# Properties predicted by machine learning for possibly hypothetical materials (not calculations)

Pd4NbNi4P4 in I4/m by ML-r²SCAN -> ħω_p 3.03 eV
Li<sub>13</sub>Ti<sub>4</sub>CuAg<sub>3</sub>Ru<sub>3</sub> in Cm by ML-r²SCAN -> ħω_p 2.63 eV
ErPaFe5As2P3 in R3m by ML-r²SCAN -> ħω_p 1.45 eV
Mn4AsPo3 in P-6m2 by ML-r²SCAN -> ħω_p 1.71 eV
Sr2ScZrP4 in P2/m by ML-r²SCAN -> ħω_p 2.89 eV
CaMg<sub>4</sub>Ga<sub>5</sub>Ag<sub>3</sub> in P2<sub>1</sub>/c by ML-r²SCAN -> ħω_p 4.48 eV
GeTaS<sub>4</sub> in C2/m by ML-r2SCAN+rVV10 -> ħω_p 3.35 eV
Y<sub>4</sub>Rh<sub>2</sub>Ga<sub>3</sub> in Pnnm by ML-r²SCAN -> ħω_p 2.40 eV
NbWCo2 in P4/nmm by ML-r²SCAN -> ħω_p 3.91 eV
ErZr<sub>4</sub>Ni in P6/mmm by ML-r²SCAN -> ħω_p 3.00 eV
Ti<sub>3</sub>CoZn<sub>2</sub> in P4/mmm by ML-r²SCAN -> ħω_p 2.54 eV
HfCo3B2 in P6/mmm by ML-r²SCAN -> ħω_p 4.32 eV